## hexagonal Cs3TeSe (P-6, No. 174)
ML-r2SCAN+rVV10 and HSE06 results
high-frequency dielectric constant ε∞: 3.78

## Pb3SI3Cl (P21/m)
ML-HSE06 results
high-frequency dielectric constant ε∞: 6.22

## orthorhombic Pb4Mn3O10 (Cmce, No. 64)
ML-r2SCAN+U and HSE06 results
high-frequency dielectric constant ε∞: 6.71

## triclinic Tl2GeTe3 (P-1, No. 2)
ML-HSE06 results
high-frequency dielectric constant ε∞: 11.4

## orthorhombic Ba5Ga6O14 (Cmc2_1, No. 36)
ML-r2SCAN results
electronic contribution to the dielectric constant from r2SCAN: 3.38

## monoclinic In3AlTi2Se10 (P2_1, No. 4)
ML-r2SCAN results
high-frequency dielectric constant ε∞: 8.8

## orthorhombic Sr5Pt2W3F30 (Pmm2, No. 25)
ML-HSE06 results
high-frequency dielectric constant ε∞: 2.29

## Ba3SnO5 (I4/mcm)
ML-HSE06 results
high-frequency dielectric constant ε∞: 3.64

## trigonal Mg4CdS5 (P3m1, No. 156)
ML-r2SCAN results
electronic contribution to the dielectric constant from r2SCAN: 4.10

## trigonal YCu3O6 (P-3m1, No. 164)
ML-HSE06 results
high-frequency dielectric constant ε∞: 7.77

## rhombohedral HgCd6Te7 (R3, No. 146)
ML-r2SCAN results
electronic contribution to the dielectric constant from r2SCAN: 8.2

## orthorhombic Mg4Se3S (Cmmm, No. 65)
ML-r2SCAN and r2SCAN+rVV10 results
high-frequency dielectric constant ε∞: 5.59

## triclinic CsZnB3O6 (P-1, No. 2)
ML-HSE06 results
high-frequency dielectric constant ε∞: 2.48

## trigonal InSbTe (P321, No. 150)
ML-r2SCAN results
electronic contribution to the dielectric constant from r2SCAN: 11.1

## monoclinic CoSO3·2H2O (P2_1/c, No. 14)
ML-r2SCAN+U and HSE06 results
high-frequency dielectric constant ε∞: 2.68

## cubic KLiSeO4 (F-43m, No. 216)
ML-HSE06 results
high-frequency dielectric constant ε∞: 2.20

## monoclinic Ca2ScSbN4 (Pm, No. 6)
ML-HSE06 results
high-frequency dielectric constant ε∞: 5.84

## tetragonal In2SbP (P-4m2, No. 115)
ML-HSEsol results
high-frequency dielectric constant ε∞: 11.8

## orthorhombic CrVO4 (Imma, No. 74)
ML-HSE06 results
high-frequency dielectric constant ε∞: 5.54

## trigonal InTaO3 (P321, No. 150)
ML-HSE06 results
high-frequency dielectric constant ε∞: 5.24

## orthorhombic Ni2P2O7 (Ama2, No. 40)
ML-HSE06 results
high-frequency dielectric constant ε∞: 2.99

## Tl2Si2O7 (C2/m)
ML-HSE06 results
high-frequency dielectric constant ε∞: 3.67

## monoclinic Gd2Ti4O11 (C2/c, No. 15)
ML-HSE06 results
high-frequency dielectric constant ε∞: 4.52

## TlCuPaTe3 (Cmcm)
ML-HSE06 results
high-frequency dielectric constant ε∞: 8.9